cubic AlCu4Zn (space group #216) was studied in ML-r2SCAN, where its bulk elastic modulus equals 139 GPa. monoclinic Al2Zn2InAsSe5 (space group #4) was studied in ML-HSEsol (remark: without LO-TO splitting), where its highest Γ-point phonon frequency equals 395 1/cm. Within ML-r2SCAN, rhombohedral CaPb(BO3)2 (space group #148) is found to have a hole eff. mass of 2.96 m0. the (103) tetragonal Ba2NiO4 surface (space group #139) was studied in ML-r2SCAN, where its E_vac − E_F equals 4.42 eV. a Ti9Se2(010)/CuBS2(101) junction was studied in ML-r2SCAN+rVV10 (remark: this method failed a lab check), where its interfacial work of separation equals 1.93 J m⁻². Pnma CaH2(100) on P63/m Si3N4(0001), fit 2 was studied in ML-r2SCAN+rVV10 (remark: this method failed a lab check), where its interfacial work of separation equals 2.70 J m⁻². Within ML-r2SCAN, from the Fermi surface, monoclinic Ti2N2F (space group #12) is found to have a directionally averaged Drude plasma energy of 3.33 eV. Within ML-r2SCAN+rVV10, Pt(001) on Ta-ended TaN(10−12) (tungsten carbide structure) (remark: this method failed a lab check) is found to have an interfacial work of separation of 5.50 J m⁻².